Output of a DFT surrogate for known or invented materials (not first-principles results):

Q: What does ML-r2SCAN meta-GGA give for the neutral Ag vacancy in wurtzite-kesterite ZnAg2SiS4 (in the silver-rich limit)?
A: The defect formation energy is 1.13 eV.

Task: estimate the ML-r2SCAN meta-GGA result for the neutral S vacancy in lanthanum erbium sulfide LaEr3S6 (#11) (in the sulfur-rich limit).
Answer: defect formation energy 3.70 eV

Q: What does ML-r2SCAN meta-GGA give for the neutral Au vacancy in Au-Ta-Al compound Au2TaAl (#99) (in the gold-rich limit)?
A: The defect formation energy is 0.88 eV.

Q: What does ML-r2SCAN meta-GGA give for the neutral Ba vacancy in YSrBaSbO6 (#16) (in the barium-rich limit)?
A: The defect formation energy is 9.89 eV.

Q: What does ML-r2SCAN meta-GGA give for a neutral Ge vacancy in Fe5Ge3 (Cmcm) (Ge-rich)?
A: The defect formation energy is 0.91 eV.

Task: estimate the ML-r2SCAN meta-GGA result for the neutral N vacancy in barium chromium nitride Ba2CrN3 (#2) (in the nitrogen-rich limit).
Answer: defect formation energy 2.70 eV

Task: estimate the ML-r²SCAN+rVV10 result for the neutral Cu vacancy in Rb10Ta5Cu3Te20Pd2 (#70) (in the copper-rich limit).
Answer: defect formation energy 1.03 eV

Task: estimate the ML-r²SCAN+rVV10 result for a neutral Ba vacancy in BaSb2 (P21/m) (Ba-rich).
Answer: defect formation energy 3.66 eV

Task: estimate the ML-r2SCAN meta-GGA result for the neutral Se vacancy in sodium beryllium selenide Na2BeSe2 (#225) (in the selenium-rich limit).
Answer: defect formation energy 4.26 eV

Task: estimate the ML-r²SCAN+rVV10 result for the neutral In vacancy in Ba-In-Bi compound BaInBi (#156) (in the indium-rich limit).
Answer: defect formation energy 0.71 eV

Q: What does ML-r2SCAN meta-GGA give for a neutral Fe vacancy in MnFe3B4 (Pm) (Fe-rich)?
A: The defect formation energy is 1.77 eV.

Q: What does ML-r2SCAN meta-GGA give for the neutral Si vacancy in strontium silver silicide SrAg2Si3 (#162) (in the silicon-rich limit)?
A: The defect formation energy is 0.73 eV.

Q: What does ML-r2SCAN meta-GGA give for the neutral Si vacancy in Al4SiO8 (#12) (in the silicon-rich limit)?
A: The defect formation energy is 14.64 eV.

Q: What does ML-r2SCAN meta-GGA give for the neutral O vacancy in scandium sesquioxide (#56) (in the oxygen-rich limit)?
A: The defect formation energy is 6.62 eV.

Task: estimate the ML-r2SCAN meta-GGA result for the neutral Sc vacancy in lanthanum scandium oxide LaSc2O4 (#227) (in the scandium-rich limit).
Answer: defect formation energy 1.22 eV

Q: What does ML-r²SCAN+rVV10 give for the neutral Sb vacancy in GeSb4Se7 (#164) (in the antimony-rich limit)?
A: The defect formation energy is 0.41 eV.